Approximate values from a learned model for known or invented materials (not first-principles results)

We ran ML-r2SCAN+rVV10 on bilayer Nb3SBr7 (remark: this method failed a lab check) and found that its energy per unit area required to separate the layers is 0.25 J m-2.
We ran ML-r2SCAN+rVV10 on bilayer ScOBr (remark: this method failed a lab check) and found that its energy per unit area required to separate the layers is 0.21 J m-2.
When bilayer LaO(OH) is calculated with ML-r2SCAN+rVV10 (remark: this method failed a lab check), the energy per unit area required to separate the layers is 0.57 J m-2.
When bilayer Ta3SiTe6 is calculated with ML-r2SCAN+rVV10 (remark: this method failed a lab check), the energy per unit area required to separate the layers is 0.36 J m-2.
We ran ML-r2SCAN+rVV10 on bilayer Hf2PTe2 (remark: this method failed a lab check) and found that its energy per unit area required to separate the layers is 0.36 J m-2.
When bilayer HfTeS is calculated with ML-r2SCAN+rVV10 (remark: this method failed a lab check), the energy per unit area required to separate the layers is 0.28 J m-2.
When bilayer NiCoTe4 is calculated with ML-r2SCAN+rVV10 (remark: this method failed a lab check), the energy per unit area required to separate the layers is 0.71 J m-2.
We ran ML-r2SCAN+rVV10 on bilayer Cr3Te4 (remark: this method failed a lab check) and found that its energy per unit area required to separate the layers is 0.39 J m-2.
We ran ML-r2SCAN+rVV10 on bilayer Zn3Fe2S6 (remark: this method failed a lab check) and found that its energy per unit area required to separate the layers is 0.35 J m-2.
When bilayer Zr5P2Te4 is calculated with ML-r2SCAN+rVV10 (remark: this method failed a lab check), the energy per unit area required to separate the layers is 0.38 J m-2.
When bilayer SbAsO4 is calculated with ML-r2SCAN+rVV10 (remark: this method failed a lab check), the energy per unit area required to separate the layers is 0.44 J m-2.
When bilayer LuOI is calculated with ML-r2SCAN+rVV10 (remark: this method failed a lab check), the energy per unit area required to separate the layers is 0.26 J m-2.